Learned estimates of DFT results for known or invented materials (not simulated directly).

When orthorhombic Gd3GaO6(110) with a tetragonal MgF2(110) overlayer is calculated with ML-r2SCAN+rVV10 (remark: this method failed a lab check), the work of separation is 1.0 J/m². When Pm-3m SmRh(110) on Pnnm OsSb2(110), fit 3 is calculated with ML-r2SCAN+rVV10 (remark: this method failed a lab check), the work of separation is 2.2 J/m². We ran ML-r2SCAN+rVV10 on Fm-3m SrF2(111) on Pnnm RuP2(010) (remark: this method failed a lab check) and found that its work of separation is 0.4 J/m². We ran ML-r2SCAN+rVV10 on cubic InSb(110) with a tetragonal CuAlS2(110) overlayer (remark: this method failed a lab check) and found that its work of separation is 0.4 J/m². When orthorhombic FeAl6(001) with a body-centered cubic K(110) overlayer is calculated with ML-r2SCAN+rVV10 (remark: this method failed a lab check), the work of separation is 0.9 J/m². We ran ML-r2SCAN+rVV10 on β-Li3Sb(110) with a monoclinic Bi2O3(010) overlayer (remark: this method failed a lab check) and found that its work of separation is 1.0 J/m². When cubic GaAs(100) with a hexagonal AlN(10-10) overlayer is calculated with ML-r2SCAN+rVV10 (remark: this method failed a lab check), the work of separation is 1.5 J/m². When cubic BaNbO3(111) with an orthorhombic BaB2Se6(001) overlayer is calculated with ML-r2SCAN+rVV10 (remark: this method failed a lab check), the work of separation is 2.2 J/m². When TiSi2(010) [Fddd] with a cubic Laves phase PrMg2(110) overlayer, coincidence cell 3 is calculated with ML-r2SCAN+rVV10 (remark: this method failed a lab check), the work of separation is 2.4 J/m². When γ-Ca2GeO4(010) with an orthorhombic perovskite YScO3(100) overlayer is calculated with ML-r2SCAN+rVV10 (remark: this method failed a lab check), the work of separation is 1.7 J/m². When orthorhombic ZnSb(100) with an orthorhombic BaAu2P4(001) overlayer is calculated with ML-r2SCAN+rVV10 (remark: this method failed a lab check), the work of separation is 0.9 J/m². When cubic HoTe(100) with a cubic BaZrO3(110) overlayer is calculated with ML-r2SCAN+rVV10 (remark: this method failed a lab check), the work of separation is 1.2 J/m².